Machine-learning estimates (not simulated directly)

β-In0.25Ga1.75O3–β-Al0.75Ga1.25O3 heterointerface on a (001) β-AlGaO3 substrate
functional: an ML model of a dielectric-dependent hybrid + SOC
remark: this method failed a lab check
VBO (β-In0.25Ga1.75O3 relative to β-Al0.75Ga1.25O3): 0.13 eV

film of Nb3Se4 on Si(001), with Ge segregation
functional: ML-r²SCAN with HSE06 band edges
remark: this method failed a lab check
n-SBH: 0.41 eV

Na3HoTl3Ga8Rh4 (Pmm2, no. 25)
functional: ML-revTPSS
remark: 4f levels left out
estimated Eg: 0.00 eV

K3Ac3Y4Mn2Te14 (Fd-3m, no. 227)
functional: ML-HSE06
estimated Eg: 1.80 eV

Al2MoO6 (010) (Pbcn, no. 60)
functional: ML-r²SCAN
ionization energy: 7.56 eV

Ca3In2Cl8 (C2/m, no. 12)
functional: ML-r²SCAN+rVV10
CBM effective mass: 1.15 m0

RhTaMoO7 (P21)
functional: ML-r²SCAN+rVV10
estimated Eg: 0.66 eV

Li5AgS3 (C2/c)
functional: ML-r²SCAN and r²SCAN+rVV10
ion-clamped dielectric constant: 4.31